ML estimates for known or invented materials (not simulated directly)

compound	space group	system	theory	remark	result
amorphous Si45Nb37Hf18 oxide	-	-	ML-r²SCAN with HSE06's shift	a learned potential made the glass; this method failed a lab check	refractive index at 633 nm 1.809
MnGd4O7	P21/m	-	ML-r²SCAN+U	-	bulk over shear modulus 2.59
Pd2O2(SO4)	P21212	-	ML-r²SCAN+rVV10	-	highest longitudinal phonon frequency at gamma 1152 cm-1
Nd8Co8Si7F	Cmcm	-	ML-DFT (r2SCAN)	-	resistivity times mean free path 43.2 ×10⁻¹⁶ Ω m²
YPtAu	C2/m	-	ML-DFT (r2SCAN)	-	Poisson ratio 0.374
Ba2SbCl	R-3m	-	ML-DFT (r2SCAN)	-	r2SCAN gap without the coupling 1.15 eV
Ba2Sb2O7	Imma	K on Ba's site, in the growth that favours it most	ML-r²SCAN with HSE06 band edges	further charges may be stable	formation energy with Fermi level at valence band top (charge -1) 2.16 eV
Pd7Ge2Se	I4/mmm	-	ML-DFT (r2SCAN)	-	reflectance (633 nm) 57.6 %